Surrogate-model predictions

According to ML-estimated r²SCAN+rVV10, Cu2ZnSiTe4(001) on top of TlBiS2(10-14) has a work of separation of 0.53 J/m².